Calculated results with some random noise added

crystal & symmetry & system & theory & remark & result \\
\hline
monoclinic ZrO2 & - & Nb atom occupying a Zr site paired with a V_O vacancy & approximate HSE06 & - & complex binding energy with E_F at the host's own trapped hole's level -0.26 eV \\
HfO2 & Pca21 & Mg on Hf's site next to a vacancy of O & approximate HSE06 & - & binding energy (positive if they attract) (Mg_Hf(-2) + v_O(0) → Mg_Hf–v_O(-2)) 0 eV \\
wurtzite GaN & P63mc & F interstitial beside Zn in place of one Ga atom & approximate HSE06 & Zn_Ga–F_i can rearrange into a lower defect; F_i can rearrange into a lower defect & binding energy of the complex formed via Zn_Ga(-1) + F_i(+1) → Zn_Ga–F_i(0) 1.03 eV \\
wurtzite BeO & - & Be vacancy paired with the O vacancy & approximate HSE06 & - & binding energy (attraction positive) for v_Be(0) + v_O(+2) → v_Be–v_O(+2) 1.57 eV \\
silicon & - & Au atom occupying a Si site paired with B replacing a Si atom & approximate HSE06 & - & -1/-2 ionization level above the VBM 1.26 eV \\
Hf0.5Zr0.5O2 in hafnia's polar orthorhombic form, with Hf and Zr in alternate (001) planes & - & W on Hf's site next to a vacancy of Zr & approximate HSE06 & the host may rearrange around W_Hf–v_Zr(+1); a level of W_Hf–v_Zr may be missing & ε(+1/0) − E_V 1.97 eV \\
4H-SiC & - & complex of Be in place of one Si atom and a F atom at an interstitial site & approximate HSE06 & Be_Si–F_i can rearrange into a lower defect & binding energy in the neutral charge state 4 eV \\
wurtzite AlN & P63mc & Be at a site normally held by Al directly beside C substituting for N & approximate HSE06 & - & ε(0/-1) − E_V 1.58 eV \\
low quartz (SiO2) & - & C_O-Sn_Si complex & approximate HSE06 & - & binding energy with pair and constituents neutral 0.67 eV \\
cubic Y2O3 & - & complex of substitutional Ca on the Y site and a single Y vacancy at nearest-neighbour separation & approximate HSE06 & Ca_Y–v_Y(+2) can rearrange into a lower defect; the host may rearrange around Ca_Y–v_Y(+2); the host may rearrange around Ca_Y–v_Y(+1) & (+2/+1) level measured from the valence band maximum 0.33 eV \\
zinc-blende GaP & F-43m & nearest-neighbour pair of one Zn atom in place of a host Ga atom and the Si_Ga substitutional defect & approximate HSE06 & - & binding energy for E_F pinned at the valence band's top -0.04 eV \\
bulk hexagonal BN & - & B on N's site next to a vacancy of N & approximate HSE06 & - & fixed-charge binding energy for B_N(0) + v_N(+1) → B_N–v_N(+1) 1.36 eV \\
α-Al2O3 & - & first-neighbour pair formed by the Cl_O substitutional defect and Cl occupying one O site & approximate HSE06 & - & complex binding energy for total charge +2 0.12 eV \\